- C14H19NO5 (P1): ML-r2SCAN clamped-ion permittivity ε∞ computed with the r2SCAN functional 2.57
- KNiH9C2O10 (P-1): ML-HSE06 high-frequency dielectric constant 2.34
- Rb2CV2O7 (P-421m): ML-HSE06 high-frequency dielectric constant 2.63
- SrTl2Te2 (P-3m1): ML-r2SCAN high-frequency dielectric constant 8.1
- Ag3K2S2I (C222): ML-r2SCAN high-frequency dielectric constant 4.73
- Cu14MnMg10Si7Te14Se18 (C2/m): ML-r2SCAN high-frequency dielectric constant 8.2
- AgSbGaO5 (C2/c): ML-r2SCAN high-frequency dielectric constant 5.59
- InGd7F24 (P212121): ML-HSE06 high-frequency dielectric constant 2.40
- PO2 (Pnma): ML-r2SCAN and r2SCAN+rVV10 high-frequency dielectric constant 2.83
- Mg9Ge4O17 (Amm2): ML-r2SCAN clamped-ion permittivity ε∞ computed with the r2SCAN functional 3.07
- InCdCuSe3 (I-42d): ML-r2SCAN clamped-ion permittivity ε∞ computed with the r2SCAN functional 9.8
- Ag3Rb3P2Se8 (P1): ML-r2SCANh high-frequency dielectric constant 4.85
- HfSn7O16 (Immm): ML-r2SCAN high-frequency dielectric constant 4.13
- PuHo2Ce4S13 (P1): ML-r2SCAN clamped-ion permittivity ε∞ computed with the r2SCAN functional 10.8
- Rb3VO4 (P42/mnm): ML-r2SCAN high-frequency dielectric constant 2.66
- Cd2Si2Ag4Au2S9 (P-1): ML-r2SCAN clamped-ion permittivity ε∞ computed with the r2SCAN functional 6.34
- Hg4Mo4O11 (P4132): ML-r2SCAN high-frequency dielectric constant 9.2
- Cs3RhH6 (Fm-3m): ML-r2SCAN high-frequency dielectric constant 3.20
- Al3Cs3Sb2Te3Se4 (R3m): ML-HSE06 high-frequency dielectric constant 5.92
- LiCaRhF6 (P-31c): ML-r2SCAN clamped-ion permittivity ε∞ computed with the r2SCAN functional 2.44
- Mn3Na18Se8S4 (P63mc): ML-r2SCAN+U and HSE06 high-frequency dielectric constant 3.77
- Ca3Ba3Li8Si4N12 (P2): ML-r2SCAN clamped-ion permittivity ε∞ computed with the r2SCAN functional 4.99
- Sc2AlCr3Fe6O18 (P-1): ML-HSE06 high-frequency dielectric constant 5.07
- Sr6TePt9O26 (C2/m): ML-r2SCAN high-frequency dielectric constant 5.44